Estimates, from a fitted model

# ML-estimated energy gap [eV]; ML-estimated volume per atom [Å³ per atom]; ML-estimated Young's modulus E [GPa]; ML-estimated dielectric constant
Ag6AsS5Br = 1.39 22 33 12
DyTlW2O8 = 3.63 13.6 110 16
P21/c Cu2TeSe3 = 0.76 22 53 16
Pb0.8Sr0.2S = 1.19 26 71 80
OsSi3P3 = 1.69 16.2 240 18
BiP3Pb3S12 = 2.01 24 38 29
Pna21 FeZrN2 = 1.07 11.4 250 29
TeBr2 (tellurium(II) bromide) = 1.91 34 19 10
Cs0.98K0.02Cr5S8 = 1.16 18.9 100 14
Zn(ScO2)2 = 5.06 11.8 210 13
Pt0.8Si0.2O2 = 1.76 10.5 230 12
Ce2MoCO4 = 1.36 13.7 150 19
Ca2FeAlAs0.8V0.2O3 = 0.92 13.6 150 18
Na2Mn3(SO3)4 = 4.80 13.3 56 7.8
HfPt1.98Te0.02Se6 = 0.96 22 57 19
K4Tl0.01FeS4H0.99O0.5 = 1.96 25 24 7.9
Al0.83In0.17As0.173Sb0.827 = 1.47 29 73 13
Cs2TeS3 = 2.40 36 18 8
Ag2YAlSe4 = 1.92 24 49 12
Yb0.48Lu0.52VO4 = 3.64 12.9 150 11
InCuGeSe3.92Te0.08 = 1.44 25 52 12
Br0.92Pt0.08 = 1.48 32 15 5.5
Ag2BaSiSe4 = 1.79 26 41 12
S0.25Se0.75 = 1.97 27 24 10